Approximate values from a learned model for materials that may not exist (not first-principles results).

1. tetragonal CuMnAs(001) grown on hexagonal aluminum nitride (11-20): ML-r2SCAN+rVV10 (remark: this method failed a lab check) ideal work of separation (W_sep) 2.13 J m⁻²
2. triclinic Ca2V2Fe2As2O13 (space group P-1), substitutional Sb impurity at the Fe site: an ML model of the study of a defect (r2SCAN, against HSE06's band edges) (remark: further charges may be stable) E_form (mid-gap Fermi level, growth conditions favoring the defect) 1.68 eV
3. CdZn7S8 (space group F-43m), Zn migration by the interstitial mechanism, charge: 2, path: the easiest: ML-HSE06 on a learned potential's paths migration energy 0.84 eV
4. Sr3CaBiTeAu2 (space group I4/mmm): ML-HSE06 hybrid DFT predicted energy band gap 0.00 eV
5. VRh3 on a c-BN(001) substrate: ML-r2SCAN with HSE06 band edges (remark: this method failed a lab check) barrier height ΦBn 3.45 eV
6. orthorhombic Fr2Rb4Pt3O9 (space group Cmc2_1): ML-DFT (PBEsol) G 11.9 GPa
7. hexagonal Pa(SO4)3 (space group P6_3/m): ML-r2SCAN meta-GGA predicted energy band gap 0.04 eV
8. orthorhombic Cs2P3(111)/cubic gallium phosphide (100) heterointerface: ML-r2SCAN+rVV10 with HSE06 band edges VBO (Cs2P3 relative to GaP) 0.53 eV
9. orthorhombic Ta2VRu3 (space group Pmma): ML-r2SCAN meta-GGA predicted energy band gap 0.00 eV
10. amorphous Ge32As7Te61: ML-r2SCAN with HSE06's shift (remark: a learned potential made the glass; this method failed a lab check) predicted optical gap E_opt from Tauc extrapolation 0.51 eV
11. N-terminated ditantalum nitride (−12−11)/platinum(001) interface: ML-r2SCAN+rVV10 (remark: this method failed a lab check) separation work 4.56 J m⁻²
12. monoclinic C10H18BaBr2O18 (space group C2/m): ML-r2SCAN+rVV10 mh* 6.9 m_e
13. rhombohedral Th7Fe7Co9Sb7Au21 (space group R3m): ML-DFT (PBEsol) formation energy per atom -0.26 eV/atom
14. U6Co12Ge4C (space group Im-3m): ML-r2SCAN meta-GGA intrinsic resistivity at 300 K 104 micro-ohm cm
15. triclinic TlSr2ScV2O10 (space group P-1): ML-HSE06 hybrid DFT predicted energy band gap 3.97 eV
16. single-layer platinum ditelluride/nickel(111): ML-r2SCAN+rVV10 with HSE06 band edges (remark: this method failed a lab check) barrier height ΦBn 1.00 eV